Surrogate-model predictions

hexagonal AuSn(10-10)/cubic AlAs(100) interface by surrogate r²SCAN+rVV10 (remark: this method failed a lab check: work of separation) => work of interfacial separation 1.49 J/m^2
Al(001) on N-ended MoN(11−20) (δ-MoN structure) by surrogate r²SCAN+rVV10 (remark: this method has passed no lab check, and failed one on pairs that react) => work of separation (WoS) 1.97 J/m^2
tetragonal TiAlN2(001) [rock salt (100)]/tetragonal TaP(001) interface by surrogate r²SCAN+rVV10 => work of interfacial separation 3.28 J/m^2
Cu3Au-type VIr3(111)/Fe2P-type Pd2Si(11-21) interface by surrogate r²SCAN+rVV10 => work of interfacial separation 4.2 J/m^2
Li(110) coating on SiO2(111) (α-cristobalite structure) by surrogate r²SCAN+rVV10 (remark: this method failed a lab check: a work of adhesion's change between two substrates) => work of separation (WoS) 1.44 J/m^2
P6222 NbSi2(0001) on C2/m CoGe(110) by surrogate r²SCAN+rVV10 => work of interfacial separation 3.93 J/m^2
Pt(001) coating on MgB2(10−11) (aluminium diboride structure) by surrogate r²SCAN+rVV10 (remark: this method has passed no lab check, and failed one on pairs that react) => work of separation (WoS) 4.19 J/m^2
R-3m RbLaS2(0001) on R-3m Al4C3(0001) by surrogate r²SCAN+rVV10 => work of interfacial separation 0.22 J/m^2
kesterite-type Cu2ZnGeTe4(001)/rhombohedral CuGaO2(01-12) interface by surrogate r²SCAN+rVV10 => work of interfacial separation 0.64 J/m^2
Pnma LaFeO3(110) on F-43m AlP(110) by surrogate r²SCAN+rVV10 => work of interfacial separation 1.72 J/m^2
face-centered cubic Au(111)/hexagonal Y5Ge3(0001) interface by surrogate r²SCAN+rVV10 => work of interfacial separation 3.06 J/m^2
Pa-3 PdAs2(111) on R-3m UO2F2(0001) by surrogate r²SCAN+rVV10 (remark: this method failed a lab check: work of separation) => work of interfacial separation 0.66 J/m^2
rhombohedral BaGeF6(10-10)/cubic MgTe2(100) interface by surrogate r²SCAN+rVV10 => work of interfacial separation 0.4 J/m^2
Ni(111) coating on NaTaO3(010) (orthorhombic perovskite structure) by surrogate r²SCAN+rVV10 (remark: this method failed a lab check: a work of adhesion's change between two substrates) => work of separation (WoS) 0.8 J/m^2
cubic MgPd(111)/cubic PrB6(111) interface by surrogate r²SCAN+rVV10 => work of interfacial separation 2.01 J/m^2
rutile-type IrO2(100)/orthorhombic InI(111) interface by surrogate r²SCAN+rVV10 (remark: this method failed a lab check: work of separation) => work of interfacial separation 1.63 J/m^2